Properties predicted by machine learning for possibly hypothetical materials.

ML-r2SCAN with HSE06's shift predicts that amorphous Al93Pb3Nb4 oxide (remark: a learned potential made the glass; this method failed a lab check) has a predicted Tauc gap of 4.67 eV. ML-HSE06 predicts that a Se vacancy in GeSe3 [P43, no. 78] (remark: further charges may be stable) has a (0/−) level relative to the valence band maximum of 1.63 eV. ML-r²SCAN predicts that a crystalline Ag3Ni/a-Al2O3 stack (remark: a learned potential made the glass) has an unrelaxed work of separation of 0.74 J m⁻². ML-r2SCAN+rVV10 gives Si0.41Ba0.29B0.15Hf0.15O1.23N0.27 glass (remark: a learned potential made the glass) a mass density (ρ) of 4.53 g/cm^3. ML-HSE06 gives Li7Sb2Y [Ibam, no. 72] a predicted bandgap of 0.00 eV. ML-HSE06 predicts that GdGe7La8SbTe19 [Cm, no. 8] has a predicted bandgap of 1.03 eV. ML-r2SCAN+rVV10 with HSE06 band edges gives hafnium (0001) on a diamond-structured carbon (111) substrate an n-type Schottky barrier of 4.00 eV. ML-r2SCAN+rVV10 gives CsAg2VSeS3 [Pna21] (at 300 K) an isotope-pure lattice thermal conductivity (LTC) of 0.33 W/m·K. ML-r2SCAN on a learned potential's paths predicts that V_O migration in Ba3In2O6Y [P-3m1, no. 164] (path: the easiest) has an activation barrier for hopping of 0.91 eV. ML-r²SCAN gives the (213) surface of Li7EuH6 [I4/mmm] a surface energy γ of 0.53 J m⁻². ML-r2SCAN+rVV10 predicts that Ca2CuF6 [P-31m, no. 162] has a shear modulus of 28.4 GPa. an ML model of a dielectric-dependent hybrid + SOC predicts that the BiLuO3–lead metastannate heterointerface, coherently strained to (001)-oriented SrHf0.5Sn0.5O3 (remark: this method failed a lab check) has a conduction-band offset (second layer minus the first layer) of -0.96 eV. ML-r2SCAN+rVV10 predicts that Al2O3–Y2O3–B2O3 glass (58 mol% Al2O3, 21 mol% Y2O3, 21 mol% B2O3) (remark: a learned potential made the glass) has a Young's modulus of elasticity of 116 GPa. ML-r2SCAN with HSE06 band edges gives a Nb interstitial in rhombohedral NaNbO3 [R3c, no. 161] (at the allowed chemical potentials that minimize its formation energy) (remark: further charges may be stable) a formation energy for E_F in the middle of the band gap of -2.66 eV. ML-DD-RSH-CAM with spin-orbit coupling gives InPSeSi [P63mc, no. 186] a predicted bandgap of 1.24 eV. ML-r2SCAN+rVV10 gives Ta2O5–TiO2–HfO2 glass (60 mol% Ta2O5, 35.2 mol% TiO2, 4.8 mol% HfO2) (remark: a learned potential made the glass) a Young's modulus of elasticity of 97 GPa.